Machine-learning estimates, not calculations

Task: estimate the ML-estimated r2SCAN+rVV10 result for trigonal BaSb2O6(10-12) with a tetragonal TiGa3(112) overlayer (remark: this method failed a lab check: work of separation).
Answer: work of separation 1.84 J/m²

Q: What does ML-estimated r2SCAN+rVV10 give for orthorhombic SrCaSn(100) with a hexagonal CoSn(20-21) overlayer (remark: this method failed a lab check: work of separation)?
A: The work of separation is 1.29 J/m².

Task: estimate the ML-estimated r2SCAN+rVV10 result for Pnma InSbS3(001) on R-3 ZnPdF6(01-12).
Answer: work of separation 0.31 J/m²

Q: What does ML-estimated r2SCAN+rVV10 give for Fm-3m Ag(111) on Fm-3m YB12(100)?
A: The work of separation is 1.86 J/m².